Approximate values from a learned model for possibly hypothetical materials (not simulated directly).

We ran ML-r2SCAN+rVV10 on rhombohedral Bi$_2$GeTe$_4$ (0001) covered by C15 HfMo$_2$ (110) (remark: this method failed a lab check) and found that its work of separation is 2.6 J/m².
We ran ML-r2SCAN+rVV10 on magnesium polonide (MgPo) [P6$_3$/mmc] and found that its mean lattice thermal conductivity with one isotope of each element at 300 K by the Boltzmann equation in r2SCAN is 2.0 W/(m K).
We ran ML-r2SCAN+U on ScTi4CuSi2Ni8O22 [Cc] and found that its energy of formation is -2.3 eV/atom.
When Ca6Mg2NiSnPd6 [P21/m] is calculated with ML-r²SCAN, the plasma frequency is 3.0 eV.
We ran ML-r²SCAN on a crystalline Ta$_3$NbC$_4$ gate on a-Al$_2$O$_3$, with 4.5 O/nm² at the interface (remark: a learned potential made the glass; this method failed a lab check) and found that its effective work function is 4.1 eV.
We ran ML-r2SCAN+rVV10 on RbLa$_5$S$_8$ [I-4m2] and found that its energy of formation is -2.4 eV/atom.
When Ag₈NaSc₆TcF₃₂ [P-1] is calculated with ML-r²SCAN, the estimated band gap is 0.8 eV.
We ran ML-r2SCAN+U on Cs$_2$Ni$_{31}$O$_{32}$ [R-3m] and found that its energy of formation is -1.2 eV/atom.
When the β-Al$_{0.75}$In$_{0.5}$Ga$_{0.75}$O$_3$–β-Al$_{1.25}$In$_{0.5}$Ga$_{0.25}$O$_3$ heterointerface, pseudomorphic on β-Al$_{0.75}$In$_{0.5}$Ga$_{0.75}$O$_3$(010) is calculated with an ML model of a dielectric-dependent hybrid + SOC (remark: this method failed a lab check), the hole barrier from the first layer into the second is 0.2 eV.
When Fe3Ni4Mo4 [I4/m] is calculated with ML-r²SCAN, the bulk modulus is 223 GPa.
We ran ML-r2SCAN on a learned potential's paths on vacancy-mediated zinc self-diffusion in zinc aluminate (ZnAl$_2$O$_4$) [Fd-3m] (ion charge: 2, path: the easiest) and found that its migration barrier is 0.6 eV.
We ran ML-r2SCAN+rVV10 on trigonal Ag$_2$BaS$_2$ (0001) covered by hexagonal BN (0001) (remark: this method failed a lab check) and found that its work of separation is 0.4 J/m².
When amorphous La60Si25Ti15 oxide is calculated with ML-r²SCAN (remark: a learned potential made the glass), the estimated gap with tail states is 3.8 eV.
We ran ML-r2SCAN+rVV10 on TaCu$_3$P$_2$PtSe$_{14}$ [P4mm] and found that its estimated band gap is 0.4 eV.
When the (0001) face of VLiGe₄ [P6/mmm] is calculated with ML-r²SCAN, the work function is 3.2 eV.
We ran ML-r²SCAN on CaTiB$_4$ [Cmmm] and found that its plasma frequency is 3.3 eV.
When Ac$_2$Cd$_3$Sb$_4$ [Cmc2$_1$] is calculated with ML-r2SCAN+rVV10, the estimated band gap is 0.3 eV.
When a (01-12)-oriented surface of NiMoF$_6$ [R-3] (from the bulk band edges) is calculated with ML-r2SCAN+U, the ionization energy is 7.7 eV.
When Sb2Te9Mo6Se [P-1] is calculated with ML-HSE, the estimated band gap is 0.7 eV.
We ran ML-r2SCAN+rVV10 on K5YZr3Rh4Se10 [P3m1] and found that its shear modulus is 27 GPa.
We ran ML-GGA-PBEsol on SnSi7 [P-43m] and found that its shear modulus is 54 GPa.
When C$_{12}$H$_{16}$CuAl$_4$O$_4$ [P2$_1$/c] is calculated with ML-r2SCAN+rVV10, the hole mass is 9 m_e.
When tetragonal Cu$_2$ZnSnSe$_4$ (100) covered by SiO$_2$ (001) (P4$_1$2$_1$2) is calculated with ML-r2SCAN+rVV10 (remark: this method failed a lab check), the work of separation is 1.3 J/m².
When the dilute limit of Se doping in tungsten (W) [Im-3m] is calculated with ML-r²SCAN, the heat of solution from its element is 3.0 eV.
When amorphous As87Ti13 oxide is calculated with ML-r2SCAN with HSE06's shift (remark: a learned potential made the glass; this method failed a lab check), the estimated Tauc gap is 4.3 eV.
We ran ML-r2SCAN+rVV10 with HSE06 band edges on Cu on Be's site in La3BeCrS7 [P-3m1] (remark: further charges may be stable) and found that its transition level above valence band (0/-1) is 0.7 eV.
When amorphous SiO$_2$/HfO$_2$ with a mixed-oxide dipole layer (50% Ba, 50% Sn) is calculated with ML-r²SCAN (remark: a learned potential made the glass; this method failed a lab check; the HfO2 is largely crystalline), the threshold shift is -0.80 V.
When RbZn$_4$Ga$_6$Cl$_{15}$ [P2$_1$/c] is calculated with ML-r2SCAN+rVV10, the energy of formation is -1.2 eV/atom.
When the neutral point defect V$_\text{Ga}$ in La$_2$Fe$_3$Ga$_{14}$ [I4mm] (under gallium-rich conditions) is calculated with ML-r²SCAN, the defect formation energy is 0.6 eV.
We ran ML-r2SCANh on Ba$_4$Nb$_2$O$_9$ [P6$_3$/m] (remark: without LO-TO splitting) and found that its top optical phonon is 805 cm-1.
We ran ML-r2SCAN+rVV10 with HSE06 band edges on Co(0001) on TiO2-ended SrTiO3(001) (cubic perovskite structure) and found that its electron barrier is 0.4 eV.
When InSe$_3$ [P-42$_1$m] is calculated with ML-r²SCAN, the energy of formation is -0.4 eV/atom.